## CaZrN2 (space group R-3m)
ML-r²SCANh results
ion-clamped dielectric constant: 7.66

## NaHfF$_5$ (space group #15)
ML-r²SCAN+rVV10 results
predicted band gap: 7.50 eV

## CsGdS2 (space group P-1)
ML-r²SCAN+rVV10 and HSE06 results
ion-clamped dielectric constant: 4.53

## ordered Rb$_7$Br$_{1.5}$Cl$_{7.5}$ (space group #4)
ML-r²SCAN+rVV10 results
hole effective mass: 17.2 m₀

## amorphous Ga36Se40Hf24
ML-r²SCAN+rVV10 results
remark: a learned potential made the glass
volumetric mass density: 7.54 g/cm³

## CdVP2O7 (space group P21/c), (001) surface, from the bulk band edges
ML-r²SCAN+U results
ionization potential (IP): 4.85 eV

## AuRe$_2$F$_{12}$ (space group #2)
ML-r²SCAN+rVV10 results
shear modulus: 8.0 GPa

## LiAlGe2P4 (space group I-4)
ML-r²SCAN results
predicted band gap: 1.38 eV

## Dy$_2$Pd$_2$Tl (space group #12)
ML-r²SCAN results
electrical resistivity at 300 K: 40.1 μΩ·cm

## Sb(0001)/ZrO2-ended BaZrO$_3$(001) interface
ML-r²SCAN+rVV10 with HSE06 band edges results
n-SBH: 2.67 eV

## ruthenium (space group #194), isolated Si solute atom
ML-r²SCAN results
solution energy referenced to the solute's elemental chemical potential: -0.48 eV

## melt-quenched amorphous Si$_{0.53}$La$_{0.25}$Sr$_{0.15}$Ti$_{0.07}$O$_{1.599}$N$_{0.084}$
ML-r²SCAN results
remark: a learned potential made the glass
formation energy: -3.13 eV/atom